# A fitted model's guesses for real and hypothetical materials (not simulated directly)

Crystal & Space group & Case & Theory & Remark & Result \\
\hline
a-SiO₂-Nb₂O₅-B₂O₃ (molar ratio 68.4:24.3:7.2) & - & - & ML-DFT-r2SCAN & a learned potential made the glass & static dielectric constant 8 \\
Na₃UMoN₅ & C2, #5 & - & ML-DFT-r2SCAN & - & ε_s 15 \\
BL Nb₃TeI₇ & - & - & ML-r²SCAN+rVV10 & this method failed a lab check & work of separation 0.26 J/m2 \\
ZrS₃(001) (P2₁/m) on an YCuO₂(101̄0) (P6₃/mmc) substrate & - & - & ML-r²SCAN+rVV10 & this method failed a lab check & work of separation 0.4 J/m2 \\
YSb(100) (Fm3̄m) on a PtSe₂(0001) (P3̄m1) substrate & - & - & ML-r²SCAN+rVV10 & this method failed a lab check & work of separation 0.5 J/m2 \\
HfOs₃(100) surface & P2/m, #10 & - & ML-DFT-r2SCAN & - & work function 4.4 eV \\
a-SnO₂-B₂O₃-TiO₂ (molar ratio 61.6:16.3:22.1) & - & - & ML-r²SCAN+rVV10 & a learned potential made the glass & mass per unit volume 5.1 g/cc \\
LaNi₂Ag₃ & P6/mmm, #191 & - & ML-DFT-r2SCAN & - & G 39 GPa \\
Ba₄PdP₂ & I4̄2d, #122 & Ba vacancy (V_Ba) & ML-DFT-HSE06 & further charges may be stable & (−1/0) CTL above the VBM 0.1 eV \\
GaAs/In0.0625Ga0.9375As0.4375P0.5625 on GaAs(110) & - & - & ML-HSE06 + spin-orbit coupling & this method failed a lab check & valence band discontinuity ΔE_v (positive if higher in GaAs) 0.2 eV \\
Sr₃Co₂O₅Cl₂ & Imm2, #44 & - & ML-r²SCAN+U & without LO-TO splitting & highest-frequency Γ mode without LO–TO splitting 676 cm⁻¹ \\
IrNi3Be2 & P4/mmm & - & ML-r²SCAN, from the Fermi surface & - & ⟨ω_p⟩ 5.5 eV \\
a-WO₃-SrO (molar ratio 69:31) & - & - & ML-r²SCAN+rVV10 & a learned potential made the glass & mass per unit volume 5.6 g/cc \\
TlVO₃ & Cmcm, #63 & - & ML-r²SCAN+U & - & enthalpy of formation -2.0 eV atom⁻¹ \\
RbSi₆Ge₂Mo₁₅Pt₂ & R3̄, #148 & - & ML-DFT-r2SCAN & - & predicted band-gap energy 0.0 eV \\
Rb₂HfI₄Br₂ & I4/mmm, #139 & - & ML-DFT-HSE06 & - & predicted band-gap energy 3.0 eV \\
LuNbO₄ & F4̄3m, #216 & - & ML-DFT-r2SCAN & - & electron effective mass m* 1.2 m_e \\
LiNb3Cr3Ga9 & R-3m & - & ML-DFT-PBEsol & - & electron-phonon resistivity at 300 K 81 micro-ohm cm \\
NiZnO₂(110) surface & P4/mmm, #123 & - & ML-DFT-r2SCAN & - & ionization potential (IP) 4.7 eV \\
Pt3Cd on amorphous ZrO2 with 7 O/nm² between them & - & - & ML-DFT-r2SCAN & a learned potential made the glass & work of adhesion W_ad for rigid separation 2.7 J/m2 \\
LiFeBO3 & P1 & (100) surface & ML-DFT-r2SCAN & - & surface energy 0.6 J/m2 \\
Ca₂As₂O₆(O₂) & P1̄, #2 & - & ML-DFT-r2SCAN & - & G 30 GPa \\
CoCuGe(001) surface & P4/nmm, #129 & - & ML-DFT-r2SCAN & - & surface energy 1.2 J/m2 \\
TaW₃O₁₂(BrO₂) & R3̄m, #166 & - & ML-r²SCAN+U & - & G 55 GPa \\